Machine-learning estimates, not calculations

ferroelectric orthorhombic hafnium dioxide, N–Fe defect pair (N$_\text{i}$–Fe$_\text{i}$) by ML-HSE (remark: shallow levels aren't counted) → (+1/0) donor level above the valence band 3.2 eV